| compound | method | remark | hole barrier [eV] |
|---|---|---|---|
| orthorhombic Ru5Si3(100)/marcasite-type OsSb2(010) stack | ML-r2SCAN+rVV10 with HSE06 band edges | this method failed a lab check | 0.81 |
| P4132 Mo3Al2C(100) on R-3m CdCl2(0001) | ML-r2SCAN+rVV10 with HSE06 band edges | this method failed a lab check | 4.58 |
| tetragonal FePt(100)/rhombohedral BaTiF6(10-10) stack | ML-r2SCAN+rVV10 with HSE06 band edges | this method failed a lab check | 6.09 |
| Pm-3m FeCo(110) on I-42d CuBS2(110) | ML-r2SCAN+rVV10 with HSE06 band edges | this method failed a lab check | 1.53 |
| rhombohedral Sb(0001)/α-Li3N(10-10) stack, coincidence cell 2 | ML-r2SCAN+rVV10 with HSE06 band edges | this method failed a lab check | 0.99 |
| orthorhombic PtSi(101)/hexagonal MnTe(11-20) stack | ML-r2SCAN+rVV10 with HSE06 band edges | this method failed a lab check | 0.25 |
| pyrite-type PdSb2(111)/rhombohedral Al2O3(01-12) stack, coincidence cell 3 | ML-r2SCAN+rVV10 with HSE06 band edges | this method failed a lab check | 4.09 |
| tetragonal Hf2Si(001)/orthorhombic YAlO3(001) stack | ML-r2SCAN+rVV10 with HSE06 band edges | this method failed a lab check | 4.69 |
| cubic MgPd(110)/stannite Ag2ZnSnS4(103) stack | ML-r2SCAN+rVV10 with HSE06 band edges | this method failed a lab check | 1.05 |
| Fm-3m CoSi2(110) on P42/mnm TiO2(100) | ML-r2SCAN+rVV10 with HSE06 band edges | this method failed a lab check | 2.90 |
| Pnma PtGe(001) on Fm-3m MgO(100), fit 2 | ML-r2SCAN+rVV10 with HSE06 band edges | this method failed a lab check | 3.24 |
| orthorhombic LaRh(001)/zinc-blende BeTe(110) stack | ML-r2SCAN+rVV10 with HSE06 band edges | this method failed a lab check | 1.19 |